| Formula | Symmetry | System | Method | Remark | Result |
|---|---|---|---|---|---|
| In0.5Ga0.5P/AlAs0.9375Sb0.0625 on GaAs(001) | - | - | ML-HSE06 + spin-orbit coupling | this method failed a lab check | ΔE_c (AlAs0.9375Sb0.0625 relative to In0.5Ga0.5P) -0.07 eV |
| orthorhombic Mo4PdW4AuS16 | Pmma | W vacancy | ML-r2SCAN with HSE06 band edges | further charges may be stable | acceptor level (0/-1) above E_v 0.40 eV |